ML estimates for known or invented materials (not calculations).

[ML-r²SCAN+rVV10 with HSE06 band edges] Pnma MoO3(100) on P63mc BeO(0001)B, fit 2: valence offset (film less substrate) = -1.2 eV
[ML-r²SCAN+rVV10 with HSE06 band edges] tetragonal BaO2(001) on a cubic FeSi(110) substrate: valence offset (film less substrate) = -0.4 eV
[ML-r²SCAN+rVV10 with HSE06 band edges] β-BaB2O4(11-20) on a rhombohedral BiI3(01-12) substrate: valence offset (film less substrate) = -1.5 eV
[ML-r²SCAN] AgNi2Sr2 [Immm]: shear modulus = 23 GPa
[ML-r²SCAN+rVV10] a-Si0.68Al0.26B0.06O1.338N0.335 (remark: a learned potential made the glass): density = 2.5 g/cm³
[ML-r²SCAN] AlCuMn2O4 [P2/m]: formation energy = -2.1 eV per atom
[ML-r²SCAN] AgMnY2N [P4/mmm]: bulk modulus = 100 GPa
[ML-r²SCAN] Au7Pt3Hf5Gd3 (001) [Cm]: surface energy = 1.4 J/m²
[ML-r²SCAN+U] Nb8BeMn2MgO24 [Imm2]: electron effective mass = 2.1 electron masses
[ML-HSE06 + spin-orbit coupling] InSb0.0625As0.9375/Ga0.875In0.125Sb heterostructure grown on GaSb(001) (remark: this method failed a lab check): electron barrier from the first layer into the second = 0.8 eV
[ML-HSE06 + spin-orbit coupling] In0.125Al0.75Ga0.125N/In0.125Al0.875N on GaN(10−10) (remark: this method failed a lab check): electron barrier from the first layer into the second = 0.1 eV
[ML-r²SCAN+rVV10] Zn2TaF2 [R3m]: shear modulus = 25 GPa
[ML-r²SCAN] amorphous 68.4SiO2–27.6Ta2O5–3.9Sc2O3 (mol%) (remark: a learned potential made the glass): estimated gap with tail states = 4.0 eV
[ML-r²SCAN] tin [Fd-3m], dilute Ga impurity: heat of solution from its element = 0.2 eV
[ML-r²SCAN] K3VO2(SeO4)2 [P21]: static dielectric constant = 6.4
[ML-r²SCAN] SnZnLa [I41md], neutral Sn monovacancy (V_Sn), Sn-rich regime: formation energy = 2.5 eV
[ML-HSE06 + spin-orbit coupling] In0.6875Al0.3125As0.75P0.25/In0.1875Al0.625Ga0.1875Sb heterostructure grown on InP(001) (remark: this method failed a lab check): hole barrier from the first layer into the second = -0.9 eV
[ML-r²SCAN] amorphous SiO2–HfO2 dielectric stack whose gadolinium oxide interlayer contains 10.9×10¹⁴ cations per square centimetre (remark: a learned potential made the glass; this method failed a lab check; the HfO2 is largely crystalline): threshold shift = -0.45 V
[ML-r²SCAN] largely disordered CdPt on amorphous Al2O3 with 2 O/nm² between them (remark: a learned potential made the glass; this method failed a lab check): effective work function = 5.2 eV
[ML-r²SCAN+rVV10 with HSE06 band edges] Ag(110) contact to single-layer ZrSe2 (remark: this method failed a lab check): electron barrier = 0.2 eV
[ML-r²SCAN+rVV10] N2H7GaF4 [C2/m]: hole mass = 5 m_e
[ML-r²SCAN+rVV10] Ba(110) on PbO(001) (litharge structure) (remark: this method failed a lab check): work of separation = 0.5 J/m²
[ML-r²SCAN] Hf6O [R-3], (01-12) surface: surface energy = 2.1 J/m²
[ML-r²SCAN] amorphous SiO2/HfO2 with a mixed-oxide dipole layer (50% Ce, 50% V) (remark: a learned potential made the glass; this method failed a lab check; the HfO2 is largely crystalline): threshold shift = -0.44 V